Neural-network predictions:

Q: What does ML-r²SCAN give for Ir12Rh3Ga [P4/mmm]?
A: The predicted energy gap including spin-orbit interaction is 0.00 eV.

Q: What does ML-r²SCAN give for CaSr2ScRh [Pm]?
A: The L* is 77.1.

Task: estimate the ML-r²SCAN result for Fe2PdAl [P4/mmm].
Answer: slope of ln(magnetic moment) vs. ln(volume) 0.60

Task: estimate the ML-r²SCAN result for ordered Mg0.5Zn0.5S [Cm].
Answer: ionic dielectric constant 2.88

Task: estimate the ML-HSE result for ScYN2 [Pna2_1].
Answer: predicted energy gap including spin-orbit interaction 2.64 eV

Q: What does ML-r²SCAN give for TiNa2O3 [C2/c]?
A: The infrared intensity IIR of the strongest IR-active phonon is 1232 km/mol.

Task: estimate the ML-r2SCAN+rVV10 result for Ru3TiTaSe9 [P1].
Answer: N(EF) 0.324 per eV per atom

Task: estimate the ML-r2SCAN+rVV10 result for Co2Sc8Te13 [R3].
Answer: N(EF) 0.202 per eV per atom

Q: What does ML-r²SCAN give for Ga6Cd4O12Te [I-43m]?
A: The density of states effective mass for electrons is 0.237 mₑ.

Task: estimate the ML-r2SCAN+D4 result for Os4La3 [R-3].
Answer: E-modulus 66 GPa

Task: estimate the ML-r²SCAN result for the MgP2 (001) surface [P2_1/c] (from the bulk band edges).
Answer: electron affinity (EA) 3.45 eV

Task: estimate the ML-r²SCAN result for ZnCrCoCuSi2 [P4/nmm].
Answer: reflectance at a wavelength of 650 nm 51.6 %